Approximate values from a learned model.

We ran ML-r²SCAN on TiAl2 deposited on AlN (000-1) and found that its interface energy per unit area is 1.96 J/m2.
We ran ML-r²SCAN on tetragonal Ta2Mn10FePd5Au2 [P4/mmm] and found that its free-carrier plasma frequency is 3.22 eV.
We ran ML-r²SCAN on cubic Lu3Sc2Ga3O12 [Ia-3d] and found that its static k value is 15.7.
When the (20-21) surface of PdSb [P6/mmm] is calculated with ML-r²SCAN, the work function Φ is 4.66 eV.
When wurtz-kesterite Li2ZnSnSe4 is calculated with ML-HSE06, the clamped-ion dielectric permittivity ε(∞) is 5.23.
We ran ML-r²SCAN+rVV10 with HSE06 band edges on the Sb_As defect in monoclinic BaGa2As2 [P2_1/c] (in the growth limit that most favours this defect) (remark: further charges may be stable) and found that its formation energy for EF in the middle of the band gap is 0.18 eV.
We ran ML-r²SCAN on the (110) surface of Zn2V2O7 [C2/c] and found that its surface energy is 0.59 J/m2.
We ran ML-r²SCAN on tetragonal Sr2ScNi3Ge4 [P-4m2] and found that its estimated band-gap energy is 0.00 eV.
When the F_O defect in triclinic La4Bi2O9 [P1] is calculated with an ML model of the study of a defect (r²SCAN, against HSE06's band edges) (remark: further charges may be stable), the defect formation energy (DFE) with EF at the center of the band gap, under defect-favoring growth conditions is 0.13 eV.
When orthorhombic CsCuHfSe2S [Cmcm] is calculated with ML-HSE06, the estimated band-gap energy is 1.27 eV.
When a dilute Hf dopant in Nb is calculated with ML-r²SCAN, the solution energy relative to the elemental solute is 0.28 eV.
When the N_O defect in triclinic Sc2Si2O7 [P-1] (in the growth limit that most favours this defect) is calculated with ML-r²SCAN with HSE06 band edges (remark: further charges may be stable), the formation energy for EF in the middle of the band gap is 1.60 eV.
When P-3m1 SrZn2P2(10-11) on Fd-3m Ge(100) is calculated with ML-r²SCAN+rVV10 with HSE06 band edges, the VBM of SrZn2P2 relative to Ge is -0.51 eV.
We ran ML-HSE06+SOC on the Hg0.25Mg0.75S0.4375Se0.5625–InAsSb (12.5% Sb) heterointerface grown on InP(001) (remark: this method failed a lab check) and found that its VBM of Hg0.25Mg0.75S0.4375Se0.5625 relative to InAs0.875Sb0.125 is -1.65 eV.
When NaBiFeTaO6 [R3] is calculated with ML-r²SCAN+U, the bulk modulus B0 is 121 GPa.
When Zr5Ge3 on GaAs(110) is calculated with ML-r²SCAN, the interface energy per unit area is 0.27 J/m2.
We ran ML-r²SCAN on monoclinic LiZnBeAlS4 [Pc] and found that its estimated band-gap energy is 4.20 eV.
When the GaSb–Al0.125Ga0.875As0.1875Sb0.8125 heterointerface grown on In0.625Al0.375As(001) is calculated with ML-HSE06+SOC (remark: this method failed a lab check), the VBM of GaSb relative to Al0.125Ga0.875As0.1875Sb0.8125 is 0.21 eV.
When AuRu on top of amorphous HfO2 is calculated with ML-r²SCAN (remark: a learned potential made the glass), the unrelaxed work of separation is 0.65 J/m2.
When amorphous La24.2Si11.2Zr6.2O32.7N25.7 is calculated with ML-r²SCAN+rVV10 (remark: a learned potential made the glass), the E_form is -2.64 eV/atom.
We ran ML-HSE06 on tetragonal SiF4 [I4/mmm] and found that its estimated band-gap energy is 9.27 eV.
When rhombohedral Li2SiTeS6 [R3] is calculated with ML-r²SCAN, the effective mass of a hole (m*h) is 1.63 m0.
We ran ML-r²SCAN on monoclinic Ca7B2 [P2/m] and found that its shear modulus of elasticity is 11.5 GPa.
We ran ML-r²SCAN+rVV10 with HSE06 band edges on rhombohedral MgTiO3 (0001)/rhombohedral CuAlO2 (01-12) and found that its VBM of MgTiO3 relative to CuAlO2 is -2.07 eV.
When a (11-20)-oriented hexagonal Mg9Ca5 surface [P6_3/m] is calculated with ML-r²SCAN, the work function Φ is 3.05 eV.
When monoclinic CuCd2GaS4 [Cc] is calculated with ML-r²SCAN, the estimated band-gap energy is 0.74 eV.
We ran ML-r²SCAN on amorphous Al16Sn9.9B6.1In6.1O62 (remark: a learned potential made the glass) and found that its dielectric constant κ (static) is 10.8.
We ran ML-GW (G0W0 from r²SCAN) on monoclinic Cs2Ba3Br8 [C2/m] and found that its estimated band-gap energy is 7.31 eV.
We ran ML-r²SCAN+rVV10 on a stack of two ScS3 monolayers (remark: this method failed a lab check) and found that its work of separation W_sep is 0.339 J/m2.
We ran ML-r²SCAN+rVV10 with HSE06 band edges on PdTe2/ML MoTe2 (remark: this method failed a lab check) and found that its n-type Schottky barrier height is 0.84 eV.
When Ra2BiVO6 [C2/m] is calculated with ML-r²SCAN, the electronic contribution to the dielectric constant from r2SCAN is 4.97.
When amorphous tungsten-silicon-arsenic (30 at.% W, 21 at.% Si and 49 at.% As) is calculated with ML-r²SCAN+rVV10 (remark: a learned potential made the glass), the Young's modulus E is 99 GPa.